Crystal & Symmetry & Theory & Remark & Result \\
\hline
Sr10Si5Ag2Ge10Au3 & Fmmm & ML-r2SCAN & - & estimated band gap 0.00 eV \\
ZnGa$_2$O$_4$(100) [Fd$\bar{3}$m]/GeO$_2$(110) [P4$_2$/mnm] interface & - & ML-r2SCAN+rVV10 & this method failed a lab check & work of separation 2.09 J/m² \\
PdTe$_2$ contact to 1L PtTe$_2$ & - & ML-r2SCAN+rVV10 with HSE06 band edges & this method failed a lab check & electron barrier 0.67 eV \\
As(0001) contact to 1L HfS$_2$ & - & ML-r2SCAN+rVV10 with HSE06 band edges & this method failed a lab check & electron barrier 0.24 eV \\
amorphous SiO$_2$–HfO$_2$ dielectric stack incorporating a layer of P–Tc–O with cation fractions of 75% P and 25% Tc & - & ML-r2SCAN & a learned potential made the glass; this method failed a lab check; the HfO2 is largely crystalline & threshold shift -0.459 V \\
a-Si$_{0.82}$Ca$_{0.18}$O$_{0.73}$N$_{0.73}$ & - & ML-r2SCAN+rVV10 & a learned potential made the glass & Young's modulus 135 GPa \\
Zr$_8$Ti$_5$Sn$_3$Au$_2$N$_6$ & Pm & ML-r2SCAN & - & shear modulus 78 GPa \\
CaZnSnN$_2$ & R3m & ML-r2SCAN & - & energy of formation -0.45 eV per atom \\